formula, method, remark, estimated Tauc-plot optical bandgap [eV]
amorphous Hf60Ti31Mo9 oxide, ML-r2SCAN with HSE06's shift, a learned potential made the glass; this method failed a lab check, 4.0